# Values estimated by a neural network for known or invented materials (not first-principles results)

formula & symmetry & system & functional & remark & result \\
\hline
Fe(110) on top of orthorhombic perovskite-structured CaSnO$_3$(001) & - & - & ML-r2SCAN+rVV10 with HSE06 band edges & - & Schottky barrier to the conduction band 0.33 eV \\
AgAuIn$_2$Se$_4$ (silver gold indium selenide) & No. 121 & point defect $\mathrm{V_{Ag}}^{0}$, Ag-rich chemical potentials & ML-r2SCAN+rVV10 & - & formation enthalpy 0.40 eV \\
TaRe2Si8Mo4 & Fm-3m & - & ML-r²SCAN & - & plasma frequency 3.49 eV \\
Si$_{22}$H$_{16}$N$_2$O & No. 1 & - & ML-r2SCAN+rVV10 & - & hole effective mass 1.94 m_0 \\
Ag2MgSiTe4 & I-42m & Al incorporated on the Si sublattice (AlSi) & ML-HSE & further charges may be stable & (0/-) defect level above the top of the valence band 0.06 eV \\
SrAgSb & P63/mmc & Sr vacancy, in the growth that favours it most & ML-r2SCAN+rVV10 with HSE06 band edges & further charges may be stable & formation energy with the Fermi level at midgap 0.11 eV \\
MnBe2As2 & P-3m1 & - & ML-GGA-PBEsol & - & electron-phonon resistivity at 300 K 41.3 μΩ-cm \\
Mn$_5$Cu$_4$Ag$_6$Te$_{15}$ (manganese copper silver telluride) & No. 44 & - & ML-r²SCAN & - & estimated VBM–CBM gap 0.00 eV \\
crystalline Hf$_3$TaN$_4$ on an amorphous Al$_2$O$_3$ substrate & - & - & ML-r²SCAN & a learned potential made the glass & unrelaxed interfacial separation energy per unit area 0.98 J/m2 \\
Co$_6$SiP$_2$ & No. 189 & - & ML-r²SCAN & - & estimated VBM–CBM gap 0.00 eV \\
alpha-chromium & - & dilute limit of Pd doping & ML-r²SCAN & - & enthalpy of solution from the pure element 0.51 eV \\
bcc cobalt & - & dilute limit of Al doping & ML-r²SCAN & - & enthalpy of solution from the pure element -1.02 eV \\
Mg-Zr-Ga compound Mg$_3$Zr$_2$Ga$_3$ & No. 47 & - & ML-GGA-PBEsol & - & incompressibility 84 GPa \\
calcium tellurate & No. 88 & - & ML-r2SCAN, quasi-harmonic to first order & - & r2SCAN-calculated average linear thermal expansivity at T = 300 K 12.5 ×10⁻⁶ K⁻¹ \\
glassy Li$_{52.4}$Zr$_{7.1}$O$_{40.5}$ & - & - & ML-r2SCAN with HSE06's shift & a learned potential made the glass; this method failed a lab check & estimated Tauc gap 5.17 eV \\
Ag-Ga-Al compound AgGaAl & No. 216 & single Ga ↔ Ag site swap, charge: 0 & ML-r²SCAN & - & formation energy of a close antisite pair 0.26 eV \\
Ba$_2$ZnNiO$_5$ (barium zinc nickel oxide) & No. 73 & - & ML-r2SCAN+U & - & conduction-band effective mass 2.35 m_0 \\
Cs$_2$H$_7$P$_3$O$_9$ & No. 2 & - & ML-r²SCAN & - & conduction-band effective mass 2.55 m_0 \\
K4Tl5Ag6Rh5F30 & R-3 & - & ML-HSE & - & estimated VBM–CBM gap 3.43 eV \\
La-Pt-Pb compound LaPtPb$_2$ & No. 63 & (112) slab & ML-r2SCAN+rVV10 & - & WF 3.75 eV \\
Sr-Pt-Ga compound Sr$_2$PtGa & No. 11 & - & ML-r²SCAN & - & electron-phonon resistivity at 300 K 47 μΩ-cm \\
Ba$_2$Br$_2$InF$_{12}$ & No. 2 & - & ML-r²SCAN & without LO-TO splitting & top zone-centre optical mode 550 1/cm \\
HoSrGe (holmium strontium germanide) & No. 62 & (210) slab & ML-r²SCAN & - & specific surface energy 0.74 J/m2 \\
glassy GaGeTeSe (atomic ratio Ga:Ge:Te:Se = 11:25:22:42) & - & - & ML-r2SCAN+D3 & a learned potential made the glass & formation energy per atom (ΔE$_f$) -0.20 eV atom⁻¹ \\